Output of a DFT surrogate for possibly hypothetical materials.

Crystal	Functional	CPD [eV]
tetragonal ZrSiS(001)/hexagonal Ti2AlC(0001) interface	ML-r²SCAN+rVV10	0.00